| formula | method | φ_Bn [eV] |
|---|---|---|
| In(101)/Cu2O(111) interface | ML-r²SCAN+rVV10 with HSE06 band edges | 0.85 |
| RuAl(110)/LaPO4(001) interface | ML-r²SCAN+rVV10 with HSE06 band edges | 3.17 |
| Y(0001)/HfSiO4(101) interface | ML-r²SCAN+rVV10 with HSE06 band edges | 2.28 |
| Re(0001)/Si2N2O(110) interface | ML-r²SCAN+rVV10 with HSE06 band edges | 4.09 |